{"formula": "SrMg2Sb2", "sg": "Cmcm", "case": "point defect La(Sr)", "xc": "ML-DFT-HSE06", "remark": "further charges may be stable", "ε(+/0) − Ev [eV]": 1.04}